## InAs/In0.5Ga0.5P0.625Sb0.375 heterostructure, strained to In0.125Al0.875Sb (001)
ML-HSE06 + spin-orbit coupling results
remark: this method failed a lab check
VBM of InAs relative to In0.5Ga0.5P0.625Sb0.375: -0.27 eV